Surrogate-model predictions (not simulated directly):

ML-r2SCAN run on barium aluminum silicide BaAl3Si2 (space group C2/m, no. 12) finished: absorption of a small sphere in water (400 to 700 nm) = 9 μm²/μm³
ML-r2SCAN run on Cs2Fe3Te4O12 (space group P-1, no. 2) finished: longitudinal sound speed = 3.5 km/s
ML-r2SCAN run on silver bismuth oxide AgBi3O6 (space group P21/c, no. 14) finished: r2SCAN gap without the coupling = 1.3 eV
ML-r2SCAN+rVV10 with HSE06 band edges run on magnesium bromide (0001) (P-3m1)/xenon (111) (Fm-3m) heterostructure finished: conduction offset (film less substrate) = -1.5 eV
ML-r2SCAN+rVV10 run on gold gallium selenide AuGa5Se8 (space group C2, no. 5) finished: hole density of states mass = 2.1 m_e
ML-r2SCAN+rVV10 run on Sr4In8As2P3 (space group P-1) finished: reflectance (550 nm) = 46 %
ML-r2SCAN run on Zr4AlGa intermetallic (space group I422, no. 97) finished: resistivity times mean free path along best axis = 12 ×10⁻¹⁶ Ω m²
ML-r2SCANh run on Ba2SrTeO6 (space group P21/c) finished: volume = 16 Å³ per atom